A fitted model's guesses for known or invented materials (not calculations).

## Sr2NBr(10-11)/Cu6Sn5(001) interface, lattice match 3
ML-r²SCAN+rVV10 results
remark: this method failed a lab check
work per unit area to separate the interface into two free surfaces: 0.94 J/m²

## SnO2(100)/K3OI(100) interface
ML-r²SCAN+rVV10 results
remark: this method failed a lab check
work per unit area to separate the interface into two free surfaces: 1.28 J/m²